Q: What does ML-DFT (r2SCAN) give for La2YPd4Si3 (P-4m2)?
A: The elastic modulus c44 is 34 GPa.

Q: What does ML-DFT (r2SCAN) give for Au13Ga5 (Fd-3m)?
A: The modulus of elasticity in tension is 54 GPa.